# Values estimated by a neural network for materials that may not exist (not calculations)

We ran ML-HSE06 with spin–orbit coupling on the In<sub>0.25</sub>Al<sub>0.625</sub>Ga<sub>0.125</sub>As/In<sub>0.0625</sub>Al<sub>0.9375</sub>As<sub>0.1875</sub>P<sub>0.8125</sub> interface (substrate: Ge(110)) (remark: this method failed a lab check) and found that its E<sub>v</sub>(In<sub>0.25</sub>Al<sub>0.625</sub>Ga<sub>0.125</sub>As) - E<sub>v</sub>(In<sub>0.0625</sub>Al<sub>0.9375</sub>As<sub>0.1875</sub>P<sub>0.8125</sub>) is 0.60 eV.
When the Hg<sub>0.125</sub>Cd<sub>0.875</sub>Te/Hg<sub>0.375</sub>Cd<sub>0.625</sub>S<sub>0.3125</sub>Te<sub>0.6875</sub> interface (substrate: CdTe(110)) is calculated with ML-HSE06 with spin–orbit coupling (remark: this method failed a lab check), the E<sub>v</sub>(Hg<sub>0.125</sub>Cd<sub>0.875</sub>Te) - E<sub>v</sub>(Hg<sub>0.375</sub>Cd<sub>0.625</sub>S<sub>0.3125</sub>Te<sub>0.6875</sub>) is -0.02 eV.
When the In<sub>0.1875</sub>Al<sub>0.75</sub>Ga<sub>0.0625</sub>As/In<sub>0.75</sub>Al<sub>0.25</sub>As interface (substrate: InP(001)) is calculated with ML-HSE06 with spin–orbit coupling (remark: this method failed a lab check), the E<sub>v</sub>(In<sub>0.1875</sub>Al<sub>0.75</sub>Ga<sub>0.0625</sub>As) - E<sub>v</sub>(In<sub>0.75</sub>Al<sub>0.25</sub>As) is -0.23 eV.
We ran ML-HSE06 with spin–orbit coupling on AlAs0.375P0.625/In0.5Ga0.5As0.1875P0.8125 on GaP(001) (remark: this method failed a lab check) and found that its E<sub>v</sub>(AlAs<sub>0.375</sub>P<sub>0.625</sub>) - E<sub>v</sub>(In<sub>0.5</sub>Ga<sub>0.5</sub>As<sub>0.1875</sub>P<sub>0.8125</sub>) is -0.62 eV.
We ran ML-HSE06 with spin–orbit coupling on the Hg<sub>0.5625</sub>Mg<sub>0.4375</sub>S/MgS<sub>0.9375</sub>Se<sub>0.0625</sub> interface (substrate: Ge(110)) (remark: this method failed a lab check) and found that its E<sub>v</sub>(Hg<sub>0.5625</sub>Mg<sub>0.4375</sub>S) - E<sub>v</sub>(MgS<sub>0.9375</sub>Se<sub>0.0625</sub>) is 0.97 eV.
We ran ML-HSE06 with spin–orbit coupling on the In<sub>0.8125</sub>Ga<sub>0.1875</sub>As<sub>0.8125</sub>Sb<sub>0.1875</sub>/In<sub>0.375</sub>Ga<sub>0.625</sub>Sb interface (substrate: GaSb(001)) (remark: this method failed a lab check) and found that its E<sub>v</sub>(In<sub>0.8125</sub>Ga<sub>0.1875</sub>As<sub>0.8125</sub>Sb<sub>0.1875</sub>) - E<sub>v</sub>(In<sub>0.375</sub>Ga<sub>0.625</sub>Sb) is -0.53 eV.
We ran ML-HSE06 with spin–orbit coupling on In0.625Ga0.375Sb/Al0.625Ga0.375As0.375Sb0.625 on GaSb(001) (remark: this method failed a lab check) and found that its E<sub>v</sub>(In<sub>0.625</sub>Ga<sub>0.375</sub>Sb) - E<sub>v</sub>(Al<sub>0.625</sub>Ga<sub>0.375</sub>As<sub>0.375</sub>Sb<sub>0.625</sub>) is 0.55 eV.
When the In<sub>0.0625</sub>Ga<sub>0.9375</sub>N/Al<sub>0.9375</sub>Ga<sub>0.0625</sub>N interface (substrate: Al<sub>0.3125</sub>Ga<sub>0.6875</sub>N(0001)) is calculated with ML-HSE06 with spin–orbit coupling (remark: this method failed a lab check), the E<sub>v</sub>(In<sub>0.0625</sub>Ga<sub>0.9375</sub>N) - E<sub>v</sub>(Al<sub>0.9375</sub>Ga<sub>0.0625</sub>N) is 0.71 eV.
We ran ML-HSE06 with spin–orbit coupling on the In<sub>0.375</sub>Ga<sub>0.625</sub>As/Al<sub>0.5625</sub>Ga<sub>0.4375</sub>As<sub>0.625</sub>Sb<sub>0.375</sub> interface (substrate: InP(001)) (remark: this method failed a lab check) and found that its E<sub>v</sub>(In<sub>0.375</sub>Ga<sub>0.625</sub>As) - E<sub>v</sub>(Al<sub>0.5625</sub>Ga<sub>0.4375</sub>As<sub>0.625</sub>Sb<sub>0.375</sub>) is -0.05 eV.
When the In<sub>0.5</sub>Ga<sub>0.5</sub>As/ZnTe interface (substrate: InP(001)) is calculated with ML-HSE06 with spin–orbit coupling (remark: this method failed a lab check), the E<sub>v</sub>(In<sub>0.5</sub>Ga<sub>0.5</sub>As) - E<sub>v</sub>(ZnTe) is -0.08 eV.
We ran ML-HSE06 with spin–orbit coupling on the Zn<sub>0.25</sub>Cd<sub>0.75</sub>S<sub>0.5</sub>Se<sub>0.5</sub>/In<sub>0.125</sub>Al<sub>0.875</sub>As<sub>0.625</sub>Sb<sub>0.375</sub> interface (substrate: GaAs(001)) (remark: this method failed a lab check) and found that its E<sub>v</sub>(Zn<sub>0.25</sub>Cd<sub>0.75</sub>S<sub>0.5</sub>Se<sub>0.5</sub>) - E<sub>v</sub>(In<sub>0.125</sub>Al<sub>0.875</sub>As<sub>0.625</sub>Sb<sub>0.375</sub>) is -1.33 eV.
When the In<sub>0.25</sub>Al<sub>0.75</sub>Sb/In<sub>0.75</sub>Al<sub>0.25</sub>Sb interface (substrate: CdSe(001)) is calculated with ML-HSE06 with spin–orbit coupling (remark: this method failed a lab check), the E<sub>v</sub>(In<sub>0.25</sub>Al<sub>0.75</sub>Sb) - E<sub>v</sub>(In<sub>0.75</sub>Al<sub>0.25</sub>Sb) is -0.34 eV.